Machine-learning estimates, not calculations

Task: estimate the ML-HSE06 result for Cd on the B sublattice with a single S atom replacing N as its nearest neighbour in cubic BN.
Answer: binding energy (positive if they attract) (Cd_B(-1) + S_N(+1) → Cd_B–S_N(0)) 0.62 eV

Q: What does surrogate HSE06 give for a nearest-neighbor pair of Nb at a Ge site and Ga on the Ge site in rutile GeO2?
A: The pair binding energy (Ga_Ge(-1) + Nb_Ge(+1) → Ga_Ge–Nb_Ge(0)) is 0.52 eV.

Q: What does ML-HSE06 give for Hf at the Al position complexed with a vanadium interstitial defect in sapphire (aluminum(III) oxide)?
A: The binding energy (positive if they attract) (Fermi level at the conduction band's bottom) is 1.8 eV.

Q: What does ML-predicted r2SCAN give for Co migration by the interstitial mechanism in SiC (P63mc) (4H, charge +1)?
A: The kinetic barrier to long-range diffusion is 2.18 eV.

Task: estimate the estimated r2SCAN result for interstitially diffusing Sb carrying total charge +2 in zinc-blende CdTe.
Answer: migration barrier 0.78 eV

Q: What does ML-estimated HSE06 give for Sc occupying one W site next to Si occupying one W site in 2H-WSe2 (P63/mmc)?
A: The reaction energy gain for Sc_W(0) + Si_W(0) → Sc_W–Si_W(0) is 0.62 eV.

Task: estimate the ML-predicted HSE06 result for a complex of lutetium replacing a silicon atom and a potassium atom at an interstitial site in α-quartz SiO2.
Answer: binding energy when E_F lies at the valence band's top 0.08 eV

Q: What does ML-predicted HSE06 give for one O atom in place of a host S atom next to a single As atom replacing S in bulk 2H-MoS2?
A: The binding energy (Fermi level at the valence band's top) is 0.06 eV.

Q: What does estimated HSE06 give for Mo on In's site next to interstitial Cl in bixbyite In2O3 (Ia-3) (remark: shallow levels aren't counted)?
A: The ε(+2/+1) referenced to the valence band edge is 2.48 eV.

Q: What does ML-predicted HSE06 give for scandium in place of one zirconium atom beside copper at a zirconium site in Hf0.5Zr0.5O2 in hafnia's polar orthorhombic form, with Hf and Zr in alternate (001) planes?
A: The binding energy (positive if they attract) (Cu_Zr(-2) + Sc_Zr(-1) → Cu_Zr–Sc_Zr(-3)) is -0.11 eV.

Q: What does ML-predicted HSE06 give for a complex of substitutional fluorine on the oxygen sublattice and selenium in place of one oxygen atom in cubic Sc2O3 (Ia-3)?
A: The binding energy when E_F lies at mid-gap is 0.26 eV.

Q: What does surrogate HSE06 give for interstitial Cu next to interstitial Cu in wurtzite ZnO?
A: The binding energy of the neutral pair is -0.16 eV.

Task: estimate the ML-predicted HSE06 result for Si on In's site next to a vacancy of In in InGaZnO4 (P2/m) (an ordered alloy).
Answer: neutral-state association energy 2.52 eV

Q: What does ML-HSE06 give for vanadium migration by the interstitial mechanism in SnO (P4/nmm) (tetragonal, charge +4)?
A: The migration barrier is 1.09 eV.

Q: What does surrogate r2SCAN give for diffusing F interstitials in charge state -1 in SrTiO3 (tetragonal)?
A: The migration barrier is 1.02 eV.

Task: estimate the ML-HSE06 result for the Al_Si-As_O complex in orthorhombic Si2N2O (remark: shallow levels aren't counted).
Answer: +1/0 level relative to the VBM 1.64 eV

Q: What does ML-estimated HSE06 give for B at a site normally held by C as a nearest neighbour of the C vacancy in C (Fd-3m)?
A: The binding energy (positive if they attract) (B_C(-1) + v_C(+2) → B_C–v_C(+1)) is 3.79 eV.

Task: estimate the ML-estimated HSE06 result for substitutional Sc on the Hf site as a nearest neighbour of the Nb_Hf substitutional defect in ferroelectric orthorhombic HfO2.
Answer: neutral complex dissociation energy 3.37 eV

Q: What does ML-HSE06 give for W on Ti's site next to interstitial H in anatase (TiO2)?
A: The charge-conserving binding energy for W_Ti(+1) + H_i(+1) → W_Ti–H_i(+2) is -0.08 eV.

Task: estimate the surrogate HSE06 result for a complex of a Se_O substitution and an extra, interstitial Fe atom in cubic Y2O3.
Answer: binding energy (positive if they attract) (Se_O(0) + Fe_i(+1) → Se_O–Fe_i(+1)) 0.3 eV

Task: estimate the surrogate HSE06 result for interstitial C adjacent to the Y_Si substitutional defect in silicon (remark: shallow levels aren't counted).
Answer: ε(+1/0) measured down from the conduction band edge 0.75 eV

Q: What does ML-estimated HSE06 give for a complex of In occupying one Ga site and Na substituting for Ga at nearest-neighbour separation in wurtzite GaN (remark: shallow levels aren't counted)?
A: The +1/0 level, VBM-referenced is 0.11 eV.

Task: estimate the surrogate r2SCAN result for substitutional Br on the Ni sublattice diffusing with a Ni vacancy in fcc Ni.
Answer: migration energy 1.2 eV

Task: estimate the surrogate HSE06 result for a nearest-neighbor pair of a Mn_i interstitial and a missing Ge atom in SiGe, ordered as zinc blende (the real alloy is random).
Answer: complex binding energy for total charge 0 2.66 eV

Task: estimate the surrogate HSE06 result for a complex of sodium substituting for zirconium and scandium at a zirconium site in monoclinic ZrO2 (P21/c) (remark: shallow levels aren't counted).
Answer: transition level above valence band (-2/-4) 1.97 eV

Task: estimate the ML-HSE06 result for a B_In substitution paired with Sn replacing an In atom in CuAu-type InGaAs2 (an ordered alloy).
Answer: pair binding energy at total charge +1 -0.05 eV

Q: What does ML-HSE06 give for Mo on B's site next to interstitial H in zinc-blende BAs (remark: shallow levels aren't counted)?
A: The location of ε(0/-1) above the valence band edge is 1.71 eV.

Task: estimate the ML-r2SCAN result for S_O bound to a nearest-neighbour O vacancy [+2] in BeO (wurtzite).
Answer: migration barrier 2.9 eV

Q: What does surrogate HSE06 give for a pair made of a vanadium interstitial and aluminum-site gallium in wurtzite aluminium nitride?
A: The binding energy (positive if they attract) (Ga_Al(0) + vanadium_i(-1) → Ga_Al–vanadium_i(-1)) is 0.42 eV.

Q: What does surrogate HSE06 give for an O vacancy beside Sc on the Hf site in zircon-type HfSiO4?
A: The pair binding energy at total charge -1 is 0 eV.

Task: estimate the ML-estimated HSE06 result for substitutional Hf on the Ga site with substitutional Ca on the Ga site as its nearest neighbour in zinc-blende GaSb.
Answer: binding energy for Ca_Ga(-1) + Hf_Ga(+1) → Ca_Ga–Hf_Ga(0) 0.24 eV

Q: What does ML-HSE06 give for Hf at a site normally held by Si next to an extra Mn atom between lattice sites in β-Si3N4 (remark: shallow levels aren't counted)?
A: The -2/-3 level, VBM-referenced is 5.66 eV.